Surrogate-model predictions

SnO2, +2 state of Ti(i), rutile by ML-estimated r2SCAN => migration enthalpy 1.1 eV
BeO [P63mc], interstitial titanium diffusion, wurtzite, charge +4 by ML-estimated r2SCAN => migration enthalpy 2.29 eV
Ge, K_int in the +1 charge state, diamond-cubic by ML-estimated r2SCAN => migration enthalpy 1.33 eV
Al2O3, interstitial S atoms in the 0 charge state, corundum by ML-estimated HSE06 => activation energy for migration 1.5 eV
AlN [P63mc], +3 state of vacancy-assisted As on N sites (with V_N), wurtzite by ML-estimated HSE06 => kinetic barrier to long-range diffusion 3.33 eV
LaAlO3 [R-3c], migration of interstitial H, rhombohedral, charge +1 by surrogate r2SCAN => migration barrier 0.49 eV
Cu2O, interstitial Br atom with charge -1, cuprite by estimated HSE06 => rate-limiting migration barrier 0.26 eV
HfSiO4 [I41/amd], Ag(i)(-1), zircon-type by ML-estimated HSE06 => long-range migration barrier 0.22 eV
Ga2O3, interstitial Cr atom carrying total charge +2, β-phase by surrogate r2SCAN => migration enthalpy 0.73 eV
ZrN, In_N–V_N pair, rock-salt by ML-predicted r2SCAN => long-range migration barrier 4.53 eV
zircon, ZrSiO4, interstitially diffusing Ga carrying total charge +3 by ML-estimated r2SCAN => migration barrier 0.31 eV
Mo, N_Mo–V_Mo complex, bcc by estimated r2SCAN => activation energy for migration 1.53 eV
BN [F-43m], +1 state of vacancy-assisted Br on N sites (with V_N), zinc-blende by ML-predicted r2SCAN => migration enthalpy 6.55 eV
GaAs, F on As moving with a neighbouring V_As, q = +1, zinc-blende by ML-r2SCAN => hopping barrier for long-range diffusion 2.44 eV
MgO, +1 state of Na in interstitial configuration, rock-salt by ML-r2SCAN => migration enthalpy 1.03 eV
α-quartz SiO2, Pt in interstitial configuration [+1] by surrogate r2SCAN => long-range migration barrier 0.56 eV